Neural-network predictions for possibly hypothetical materials (not simulated directly)

* LaAl0.5Sc0.5O3/LaScO3 interface, coherently strained to (001)-oriented CaTiO3: an ML model of a dielectric-dependent hybrid + spin-orbit coupling (remark: this method failed a lab check) Ec(second layer) - Ec(first layer) -0.12 eV
* I4/mmm Pt2Si(112) on R-3m Bi2Se3(0001): ML-r²SCAN+rVV10 with HSE06 band edges (remark: this method failed a lab check) Schottky barrier Φn -0.76 eV
* CdInSbS in Fm-3m: ML-r²SCAN+rVV10 (remark: without LO-TO splitting) maximum zone-center phonon frequency (no LO-TO splitting) 220 cm^-1
* BaBe12B in Fm-3c, (111) surface: ML-r²SCAN surface formation energy 1.54 J/m^2
* Pb3Os/amorphous HfO2, interfacial oxygen 7 nm⁻²: ML-r²SCAN (remark: a learned potential made the glass; this method failed a lab check) WF_eff 4.69 eV
* CsTh2As2P in P-3m1: ML-r²SCAN+rVV10 hole effective mass 1.09 m_e
* YNi3Mg2 in C2, (100) surface: ML-r²SCAN surface formation energy 1.38 J/m^2
* F-43m BeSe(110) on P63/mmc WS2(0001): ML-r²SCAN+rVV10 (remark: this method failed a lab check) work of separation 0.24 J/m^2
* monolayer ZrSe2 on PdBi2: ML-r²SCAN+rVV10 with HSE06 band edges (remark: this method failed a lab check) Schottky barrier Φn 0.22 eV
* Ge–Te–Se glass (18 at.% Ge, 9 at.% Te and 73 at.% Se): ML-r²SCAN+rVV10 (remark: a learned potential made the glass) formation energy -0.07 eV atom⁻¹
* ZrAlCuC2 in P4/mmm: ML-r²SCAN+D4 shear modulus G 120 GPa
* AlP(110) deposited on BaMgF4(010), fit 2: ML-r²SCAN+rVV10 with HSE06 band edges Ev(film) - Ev(substrate) 5.86 eV
* BAlTiO5 in Pnma: ML-r²SCAN shear modulus G 101 GPa
* Zr0.54Y0.26Si0.12P0.08Ox glass: ML-r²SCAN+rVV10 (remark: a learned potential made the glass) formation energy -3.55 eV atom⁻¹
* Ag2Al2OSe3 in C2, Mg dopant on an Al site: ML-HSE06 (remark: further charges may be stable) (0/1-) CTL above the VBM 0.23 eV
* SrGd2O4(001) deposited on LiCl(100): ML-r²SCAN+rVV10 with HSE06 band edges (remark: 4f levels left out) Ev(film) - Ev(substrate) 1.19 eV